{"formula": "amorphous Na67Y22Si11 oxide", "xc": "ML-r2SCAN+rVV10", "remark": "a learned potential made the glass", "density [g/cm³]": 3.4}
{"formula": "amorphous In68Si21Al11 oxide", "xc": "ML-r2SCAN+rVV10", "remark": "a learned potential made the glass", "density [g/cm³]": 5.6}
{"formula": "amorphous Co39Ni32Nb17W12", "xc": "ML-r2SCAN", "remark": "a learned potential made the glass", "density [g/cm³]": 10.6}
{"formula": "amorphous Fe75B15Ti10", "xc": "ML-r2SCAN", "remark": "a learned potential made the glass", "density [g/cm³]": 7.1}
{"formula": "amorphous S43Se21As20Ge16", "xc": "ML-r2SCAN+rVV10", "remark": "a learned potential made the glass", "density [g/cm³]": 3.3}
{"formula": "amorphous W72Co28", "xc": "ML-r2SCAN", "remark": "a learned potential made the glass", "density [g/cm³]": 16.6}
{"formula": "amorphous SiO2-ZrO2-SrO (molar ratio 68:16:16)", "xc": "ML-r2SCAN+rVV10", "remark": "a learned potential made the glass", "density [g/cm³]": 3.1}
{"formula": "amorphous Ni69P16Ta10Al5", "xc": "ML-r2SCAN", "remark": "a learned potential made the glass", "density [g/cm³]": 9.3}
{"formula": "amorphous Te63Ta20Se17", "xc": "ML-r2SCAN+rVV10", "remark": "a learned potential made the glass", "density [g/cm³]": 6.3}
{"formula": "amorphous Al2O3-PbO-Lu2O3 (molar ratio 67.2:27.6:5.2)", "xc": "ML-r2SCAN+rVV10", "remark": "a learned potential made the glass", "density [g/cm³]": 4.7}
{"formula": "amorphous Te60Sb23As17", "xc": "ML-r2SCAN+rVV10", "remark": "a learned potential made the glass", "density [g/cm³]": 5.7}
{"formula": "amorphous ZrO2-MgO (molar ratio 89:11)", "xc": "ML-r2SCAN+rVV10", "remark": "a learned potential made the glass", "density [g/cm³]": 5.3}
{"formula": "amorphous Se39Mg38As23", "xc": "ML-r2SCAN+rVV10", "remark": "a learned potential made the glass", "density [g/cm³]": 3.9}
{"formula": "amorphous Mo39W42Zr19", "xc": "ML-r2SCAN", "remark": "a learned potential made the glass", "density [g/cm³]": 12.6}
{"formula": "amorphous SrO-ZrO2-SiO2 (molar ratio 36:35:29)", "xc": "ML-r2SCAN+rVV10", "remark": "a learned potential made the glass", "density [g/cm³]": 4.2}
{"formula": "amorphous Y2O3-MgO-BaO (molar ratio 37:46.6:16.4)", "xc": "ML-r2SCAN+rVV10", "remark": "a learned potential made the glass", "density [g/cm³]": 4.6}
{"formula": "amorphous Te77Se14Ga9", "xc": "ML-r2SCAN+rVV10", "remark": "a learned potential made the glass", "density [g/cm³]": 5.5}
{"formula": "amorphous SiO2-B2O3-Na2O (molar ratio 88.9:10.6:0.6)", "xc": "ML-r2SCAN+rVV10", "remark": "a learned potential made the glass", "density [g/cm³]": 2.1}
{"formula": "amorphous In2O3-Ga2O3-ZnO-GeO2 (molar ratio 43.9:18.7:30.9:6.5)", "xc": "ML-r2SCAN+rVV10", "remark": "a learned potential made the glass", "density [g/cm³]": 6.2}
{"formula": "amorphous Si34Sr66", "xc": "ML-r2SCAN", "remark": "a learned potential made the glass", "density [g/cm³]": 3.1}
{"formula": "amorphous In2O3-Ga2O3-B2O3 (molar ratio 59:31:10)", "xc": "ML-r2SCAN+rVV10", "remark": "a learned potential made the glass", "density [g/cm³]": 6.1}
{"formula": "amorphous Mo52Si28Sr20 oxide", "xc": "ML-r2SCAN+rVV10", "remark": "a learned potential made the glass", "density [g/cm³]": 4.2}
{"formula": "amorphous Ta76Lu15Si9 oxide", "xc": "ML-r2SCAN+rVV10", "remark": "a learned potential made the glass", "density [g/cm³]": 7.3}
{"formula": "amorphous Si69Al26B5 oxide", "xc": "ML-r2SCAN+rVV10", "remark": "a learned potential made the glass", "density [g/cm³]": 2.3}